Predictions of a model fitted to DFT (not first-principles results):

formula  method  remark  electron injection barrier [eV]
ZnS(110)–TaIr interface  ML-r2SCAN with HSE06 band edges  this method failed a lab check  1.22